| Formula | Space group | Functional | Mean sound velocity v_m [km s⁻¹] |
|---|---|---|---|
| BaAgLuSe3 | P21/m | ML-r2SCAN meta-GGA | 2.2 |
| Fe6Te7As2O7 | No. 160 | ML-r2SCAN meta-GGA | 1.8 |
| Mg4Ni2Sn5 | P2/m | ML-r2SCAN meta-GGA | 2.2 |
| Al3AgMg4 | No. 123 | ML-r2SCAN meta-GGA | 3.1 |
| AgYBaTe2S | No. 63 | ML-r²SCAN+rVV10 | 2.5 |
| C2H8Cl2CuSi4 | F-43m | ML-r²SCAN+rVV10 | 2.4 |
| NbRu2Bi | Cmcm | ML-r2SCAN meta-GGA | 2.2 |
| TlHfBa3Si18B | No. 5 | ML-r2SCAN meta-GGA | 3.8 |
| Bi5InY2 | No. 139 | ML-r²SCAN+rVV10 | 1.3 |
| BaGeP2O8 | No. 12 | ML-r2SCAN meta-GGA | 4.0 |
| TiRhIr4 | Cmmm | ML-r2SCAN meta-GGA | 3.6 |
| Pd12IrHf2Y15 | No. 6 | ML-r2SCAN meta-GGA | 2.1 |
| Pt3Mg4Ni | No. 71 | ML-r2SCAN meta-GGA | 2.5 |
| Zr2Th4AsS4 | No. 17 | ML-r2SCAN meta-GGA | 2.7 |
| CuPdAsS2 | Cmc21 | ML-r2SCAN meta-GGA | 2.9 |
| BiPd5S2 | No. 139 | ML-r²SCAN+rVV10 | 1.6 |
| Ti3Nb3Co2C8 | P-421m | ML-r2SCAN meta-GGA | 5.9 |
| CrMo3P3Ir2 | No. 8 | ML-r2SCAN meta-GGA | 3.6 |
| Pd3Hf5 | No. 65 | ML-r2SCAN meta-GGA | 2.1 |
| Rh12Ni15Cu5 | No. 10 | ML-r2SCAN meta-GGA | 3.4 |
| IrGaSe3 | No. 12 | ML-r2SCAN meta-GGA | 2.1 |
| Zr2AuN | Cmcm | ML-r2SCAN meta-GGA | 3.1 |
| Hf2LuGe | P4/mmm | ML-r2SCAN meta-GGA | 2.4 |
| Mo7ZrN8 | No. 156 | ML-r2SCAN meta-GGA | 5.3 |